Surrogate-model predictions

4H-SiC, nearest-neighbor pair of S in place of one C atom and N in place of one Si atom
functional: estimated HSE06
binding energy for N_Si(+1) + S_C(+2) → N_Si–S_C(+3): -0.47 eV

wurtzite GaN, nearest-neighbor pair of a Cl atom at an interstitial site and a Mn_Ga substitution
functional: ML-estimated HSE06
binding energy, neutral complex from neutral partners: 2.13 eV

HfZrO4 in Pc, interstitial N atom directly beside substitutional Al on the Zr site, an ordered alloy
functional: estimated HSE06
neutral binding energy: 2.49 eV

monoclinic HfO2, first-neighbour pair formed by a vacancy left by a missing O atom and an extra Cu atom between lattice sites
functional: surrogate HSE06
pair binding energy (v_O(0) + Cu_i(0) → v_O–Cu_i(0)): 1.71 eV

Si-I, vanadium interstitial defect adjacent to substitutional Re
functional: ML-predicted HSE
pairing energy (isolated defects minus complex) for Re$_{\mathrm{Si}}^{0}$ + vanadium$_{\mathrm{i}}^{0}$ -> (Re$_{\mathrm{Si}}$-vanadium$_{\mathrm{i}}$)$^{0}$: 1.29 eV